Ba2OTe(001) grown on cubic HfO2(110) / ML-r2SCAN+rVV10 with HSE06 band edges / VBO (film − the substrate) 1.97 eV